Surrogate-model predictions

- ZrO2 in P42/nmc, Ga interstitial [+3], tetragonal: estimated HSE06 activation energy for migration 2.01 eV
- SiC in P63mc, Sn migration by the vacancy mechanism, 4H, on C's site, paired with a vacancy of C, charge +1: estimated r2SCAN activation energy for migration 6.51 eV
- ZnS, As substituting S and migrating via a S vacancy, q = +1, zinc-blende: surrogate HSE06 migration enthalpy 1.84 eV
- quartz-type GeO2, interstitial B in charge state 0: ML-predicted r2SCAN migration energy 1.77 eV
- diamond, Cd_C bound to a nearest-neighbour C vacancy in charge state +2: ML-predicted r2SCAN activation energy for migration 8.14 eV
- wurtzite BeO, interstitial La atom in the +3 charge state: surrogate HSE06 diffusion barrier 2.58 eV
- ZnO, N on O moving with a neighbouring V_O with charge -1, wurtzite: ML-predicted r2SCAN migration barrier 2.69 eV
- LiTaO3, mobile interstitial Sb in charge state +3, rhombohedral: estimated HSE06 migration barrier 2.05 eV
- GaP, Br_int^+1, zinc-blende: ML-r2SCAN migration enthalpy 1.22 eV
- Al2O3, +1 state of the N interstitial, θ-phase: surrogate HSE06 kinetic barrier to long-range diffusion 1.8 eV
- zinc-blende ZnSe, S interstitial [-2]: ML-r2SCAN energy barrier for diffusion (excluding formation) 1.17 eV
- zinc-blende AlAs, mobile interstitial Ge in charge state 0: ML-r2SCAN migration energy 0.94 eV
- Y3Al5O12 in Ia-3d, Ru in interstitial configuration in charge state 0, garnet: estimated HSE06 energy barrier for diffusion (excluding formation) 0.97 eV
- In2O3 in Ia-3, Ni migration by the interstitial mechanism, bixbyite, charge 0: ML-predicted r2SCAN migration enthalpy 1.03 eV
- ZrSiO4 in I41/amd, Ga migration by the interstitial mechanism, zircon-type, charge +1: ML-estimated r2SCAN energy barrier for diffusion (excluding formation) 0.22 eV
- BN in P63/mmc, migration of interstitial Au, hexagonal, charge 0: ML-estimated HSE06 rate-limiting migration barrier 0.24 eV
- Ga2O3, interstitial Te atoms with charge 0, β-phase: ML-predicted HSE06 rate-limiting migration barrier 0.42 eV